Estimated by a model fitted to DFT

Ba (110) coating on Si-terminated Mo3Si (110); ML-estimated r²SCAN+rVV10 (remark: this method has passed no lab check, and failed one on pairs that react); work of separation 2.11 J/m²
trigonal IrGe4 (10-11) deposited on cubic ScPtSb (100); ML-estimated r²SCAN+rVV10 (remark: this method failed a lab check: work of separation); work of separation 1.69 J/m²
orthorhombic Si2CN4 (100) deposited on orthorhombic Sr3GeO (010); ML-estimated r²SCAN+rVV10; work of separation 1.66 J/m²
Pm-3m HoMg(100) on Fm-3m Mg2Si(110); ML-estimated r²SCAN+rVV10 (remark: this method failed a lab check: work of separation); work of separation 1.92 J/m²
Os(0001) on Ta2C(0001) (anti-CdI2 structure); ML-estimated r²SCAN+rVV10 (remark: this method has passed no lab check, and failed one on pairs that react); work of separation 6.26 J/m²
cubic LiGa (100) deposited on cubic NaF (100); ML-estimated r²SCAN+rVV10 (remark: this method failed a lab check: work of separation); work of separation 0.61 J/m²
orthorhombic Cu3Sn (001) deposited on W (100) (Im-3m); ML-estimated r²SCAN+rVV10; work of separation 3.74 J/m²
tetragonal Mo2N (100) deposited on orthorhombic Cs2Se3 (010); ML-estimated r²SCAN+rVV10 (remark: this method failed a lab check: work of separation); work of separation 1.3 J/m²
Ce (111) coating on CaCO3 (10−14); ML-estimated r²SCAN+rVV10 (remark: this method failed a lab check: a work of adhesion's change between two substrates); work of separation 0.93 J/m²
hexagonal Ti3Al (20-21) deposited on hexagonal Mg (0001); ML-estimated r²SCAN+rVV10; work of separation 2.42 J/m²
rhombohedral MoB2 (10-11) deposited on orthorhombic BiF3 (100); ML-estimated r²SCAN+rVV10 (remark: this method failed a lab check: work of separation); work of separation 1.76 J/m²
tetragonal Ta5Ge3 (110) deposited on cubic Nb (100); ML-estimated r²SCAN+rVV10; work of separation 4.24 J/m²
cubic ThSe (100) deposited on cubic ScAl3 (111); ML-estimated r²SCAN+rVV10; work of separation 1.54 J/m²
hexagonal C (0001) deposited on orthorhombic InOF (011); ML-estimated r²SCAN+rVV10 (remark: this method failed a lab check: work of separation); work of separation 0.27 J/m²
I4/mmm TiGa3(101) on Fm-3m PtIn2(111); ML-estimated r²SCAN+rVV10; work of separation 1.88 J/m²
hexagonal Nb5N6 (0001) deposited on cubic RuTe2 (111); ML-estimated r²SCAN+rVV10 (remark: this method failed a lab check: work of separation); work of separation 2.17 J/m²
tetragonal Pd4Se (100) deposited on monoclinic InGa3N4 (010) [wurtzite (11-20)]; ML-estimated r²SCAN+rVV10 (remark: this method failed a lab check: work of separation); work of separation 2.59 J/m²
cubic NbIr3 (110) deposited on tetragonal CuInS2 (110); ML-estimated r²SCAN+rVV10 (remark: this method failed a lab check: work of separation); work of separation 2.84 J/m²
orthorhombic Pt2Ge3 (001) deposited on tetragonal CaGeN2 (100); ML-estimated r²SCAN+rVV10 (remark: this method failed a lab check: work of separation); work of separation 2.13 J/m²
tetragonal Mo3B2 (110) deposited on hexagonal Ru (10-11); ML-estimated r²SCAN+rVV10; work of separation 6.12 J/m²
hexagonal YSi2 (11-20) deposited on hexagonal GaS (0001); ML-estimated r²SCAN+rVV10 (remark: this method failed a lab check: work of separation); work of separation 0.34 J/m²
rhombohedral PtCoO2 (0001) deposited on orthorhombic Cu2SnTe3 (121); ML-estimated r²SCAN+rVV10; work of separation 3.39 J/m²
orthorhombic ZrSi (111) deposited on hexagonal TaB2 (10-11); ML-estimated r²SCAN+rVV10; work of separation 2.45 J/m²
cubic LiF (100) deposited on orthorhombic SrZrO3 (010); ML-estimated r²SCAN+rVV10; work of separation 1.19 J/m²